Estimates for ideal, clean interfaces

ML-r2SCAN+rVV10 gives a Hf5Ge3(0001)/MnSb(10-11) junction an ideal work of separation of 2.8 J m⁻². ML-r2SCAN+rVV10 predicts that Pm-3m HoTl(110) on Cmce Ga(001) has an ideal work of separation of 1.9 J m⁻². ML-r2SCAN+rVV10 predicts that a BaPd(010)/TiH2(101) junction has an ideal work of separation of 0.9 J m⁻². ML-r2SCAN+rVV10 predicts that a Pt(110)/PaAs(100) junction has an ideal work of separation of 4.6 J m⁻².